Neural-network predictions for materials that may not exist

Calculations on crystalline Zr3WN4 on amorphous Al2O3 with ML-DFT (r2SCAN) (remark: a learned potential made the glass; this method failed a lab check) yield an effective work function of 4.51 eV.
With an ML model of a dielectric-dependent hybrid + SOC, we obtain for β-Al<sub>0.25</sub>Ga<sub>1.75</sub>O<sub>3</sub>/β-Al<sub>0.25</sub>In<sub>0.5</sub>Ga<sub>1.25</sub>O<sub>3</sub> on a (−201) β-Al<sub>0.75</sub>Ga<sub>1.25</sub>O<sub>3</sub> substrate (remark: this method failed a lab check) a hole barrier from the first layer into the second of -0.45 eV.